Estimated by a model fitted to DFT

## monoclinic hafnium(IV) oxide, In_Hf–Mn_i pair
estimated hybrid DFT (HSE06) results
pair binding energy (energy cost of separating the pair) for neutral defects: 3.38 eV